| crystal | functional | remark | Schottky barrier Φn [eV] |
|---|---|---|---|
| BeCo/AlN(10-10) metal-semiconductor junction | ML-r²SCAN with HSE06 band edges | this method failed a lab check | 2.83 |
| WNi4/Si(111) metal-semiconductor junction, with interfacial Pt | ML-r²SCAN with HSE06 band edges | this method failed a lab check | 0.69 |
| La/c-BN(001) metal-semiconductor junction | ML-r²SCAN with HSE06 band edges | this method failed a lab check | 3.59 |
| LaRh3 on AlGaSb2(001) | ML-r²SCAN with HSE06 band edges | this method failed a lab check | 0.33 |
| TiRh3/AlGaAs2(001) metal-semiconductor junction | ML-r²SCAN with HSE06 band edges | this method failed a lab check | 0.88 |
| VRh/GaP(110) metal-semiconductor junction | ML-r²SCAN with HSE06 band edges | this method failed a lab check | 1.20 |
| Ta2Si/Cd2SeTe(110) metal-semiconductor junction | ML-r²SCAN with HSE06 band edges | this method failed a lab check | -0.29 |
| ZrNi3 on β-Ga2O3(001) | ML-r²SCAN with HSE06 band edges | this method failed a lab check | 0.13 |